formula; symmetry; case; functional; formation energy E_f [eV]
monoclinic Na₂SrCeO₄; P2/m; neutral v_O center, O-rich regime; ML-r2SCAN; 5.68
orthorhombic Ba₇In₂Ga₇Cu₃Pd₁₁; Pnma; neutral v_Ba center, Ba-rich regime; ML-r2SCAN; 2.50
rhombohedral Zr₂FeCo₃; R-3m; neutral v_Fe center, Fe-rich regime; ML-r2SCAN; 2.29
Li2Zr3N4; P3m1; neutral Zr vacancy, Zr-rich; ML-r2SCAN; 3.36